Machine-learning estimates for possibly hypothetical materials (not calculations):

Compound, Symmetry, Case, Theory, Remark, Result
BaErGa3GeO3N4, No. 186, -, ML-r2SCANh, without LO-TO splitting, highest optical phonon frequency at Γ 846 cm-1
Hf2TiN4, No. 13, phosphorus substitutional on nitrogen, ML-r2SCAN with HSE06 band edges, further charges may be stable, (+1/0) charge transition level above the VBM 0.75 eV
Ca2YScAg2Se4S2, C2/c, "Ca migration by the interstitial mechanism, charge: 1, path: the easiest", ML-HSE06 on a learned potential's paths, -, barrier height for migration 0.90 eV
La3BCCl3, No. 11, (110) slab, ML-r2SCAN+rVV10, -, work function φ 2.72 eV
Ni2B, No. 140, "pair of B_Ni and Ni_B antisite defects, charge: 0", ML-DFT-r2SCAN, -, defect formation energy E_form of a closely spaced antisite pair 2.98 eV
CaMnSi, P4/nmm, (100) surface, ML-DFT-r2SCAN, -, surface energy per unit area 1.32 J/m2
Rb2AgPb4Br3Cl8, No. 72, -, ML-r2SCAN+rVV10, without LO-TO splitting, highest optical phonon frequency at Γ 217 cm-1
Re (0001) bonded to Si2N2O (010), -, -, ML-r2SCAN+rVV10 with HSE06 band edges, -, n-type SBH 4.10 eV
monolayer GaTe on NbN(100), -, -, ML-r2SCAN+rVV10 with HSE06 band edges, this method failed a lab check, n-type SBH 0.28 eV
HgCo3MnO8, No. 15, -, ML-r2SCAN+U, -, E_form -1.14 eV/atom
Au (001) bonded to Hf-ended SrHfO3 (010), -, -, ML-r2SCAN+rVV10, this method failed a lab check, work of separation W_sep 1.08 J/m2
Zr2O, P312, (10-11) surface, ML-DFT-r2SCAN, -, surface energy per unit area 1.83 J/m2
BGa2AlAs4, No. 121, -, ML-r2SCAN+rVV10, -, estimated VBM–CBM gap 1.26 eV
Mg4Au5Ga, P4/mmm, -, ML-DFT-r2SCAN, -, plasma frequency ωp 7.47 eV
bilayer CrAgP2S6, -, -, ML-r2SCAN+rVV10, this method failed a lab check, ideal work of separation 0.252 J/m2
Ti4MoC5, No. 166, (01-12) slab, an ML model of the study of adsorption in HSE06 (starting from r2SCAN's structures), -, OH adsorption energy (HSE06) -0.21 eV